Surrogate-model predictions (not first-principles results):

With ML-r2SCAN meta-GGA, we obtain for BaLi3Sc4O12·4H2O (space group Imm2) a bulk modulus B of 71 GPa.
Calculations on a (111)-oriented surface of tetragonal Nb2Si (space group I4/mcm) with ML-r2SCAN meta-GGA yield a workfunction of 4.03 eV.